Approximate values from a learned model for known or invented materials (not first-principles results).

a-Si0.6Ti0.4O2 deposited on InAs was studied in ML-r2SCAN with hybrid band edges (remark: a learned potential made the glass; this method failed a lab check), where its ΔE_c (insulator minus the semiconductor) equals 3.08 eV.
Within ML-r2SCAN with hybrid band edges, a-Sc0.8Nb0.2O1.7 deposited on 4H-SiC (remark: a learned potential made the glass; this method failed a lab check) is found to have a ΔE_c (insulator minus the semiconductor) of 0.11 eV.
Within ML-r2SCAN with hybrid band edges, a-Y0.6Hg0.4O1.3 deposited on Si (remark: a learned potential made the glass; this method failed a lab check) is found to have a ΔE_c (insulator minus the semiconductor) of 0.24 eV.
a-Zr0.7Ga0.3O1.35N0.34 deposited on GaN was studied in ML-r2SCAN with hybrid band edges (remark: a learned potential made the glass; this method failed a lab check), where its ΔE_c (insulator minus the semiconductor) equals 1.01 eV.
Within ML-r2SCAN with hybrid band edges, a-La2Hf2O7 deposited on GaN (remark: a learned potential made the glass; this method failed a lab check) is found to have a ΔE_c (insulator minus the semiconductor) of 1.84 eV.
Within ML-r2SCAN with hybrid band edges, a-Sr0.6Ti0.4O1.4 deposited on 4H-SiC (remark: a learned potential made the glass; this method failed a lab check) is found to have a ΔE_c (insulator minus the semiconductor) of 0.06 eV.
Within ML-r2SCAN with hybrid band edges, a-BaS deposited on ML MoS2 (remark: a learned potential made the glass; this method failed a lab check) is found to have a ΔE_c (insulator minus the semiconductor) of 2.36 eV.
amorphous BeO on InAs was studied in ML-r2SCAN with hybrid band edges (remark: a learned potential made the glass; this method failed a lab check), where its ΔE_c (insulator minus the semiconductor) equals 4.78 eV.
Within ML-r2SCAN with hybrid band edges, amorphous Zn0.8Ge0.2O1.2 on 4H-SiC (remark: a learned potential made the glass; this method failed a lab check) is found to have a ΔE_c (insulator minus the semiconductor) of -1.39 eV.
amorphous Tm0.6Y0.4O1.5 on 4H-SiC was studied in ML-r2SCAN with hybrid band edges (remark: a learned potential made the glass; this method failed a lab check; 4f levels left out), where its ΔE_c (insulator minus the semiconductor) equals -0.06 eV.
Within ML-r2SCAN with hybrid band edges, a-Al0.6P0.4O1.5 deposited on ML MoS2 (remark: a learned potential made the glass; this method failed a lab check) is found to have a ΔE_c (insulator minus the semiconductor) of 2.78 eV.
a-Ga0.6Ta0.4O1.9 deposited on ML WS2 was studied in ML-r2SCAN with hybrid band edges (remark: a learned potential made the glass; this method failed a lab check), where its ΔE_c (insulator minus the semiconductor) equals 0.85 eV.
a-Hf0.9Sm0.1O1.95 deposited on GaN was studied in ML-r2SCAN with hybrid band edges (remark: a learned potential made the glass; this method failed a lab check; 4f levels left out), where its ΔE_c (insulator minus the semiconductor) equals 1.84 eV.
Within ML-r2SCAN with hybrid band edges, a-La0.8Ga0.2O1.5 deposited on ML WS2 (remark: a learned potential made the glass; this method failed a lab check) is found to have a ΔE_c (insulator minus the semiconductor) of 3.23 eV.
amorphous ZrSiO4 on monolayer WS2 was studied in ML-r2SCAN with hybrid band edges (remark: a learned potential made the glass; this method failed a lab check), where its ΔE_c (insulator minus the semiconductor) equals 1.77 eV.
amorphous Ca0.7Ti0.3O0.95N0.24 on InAlAs2 was studied in ML-r2SCAN with hybrid band edges (remark: a learned potential made the glass; this method failed a lab check), where its ΔE_c (insulator minus the semiconductor) equals 1.47 eV.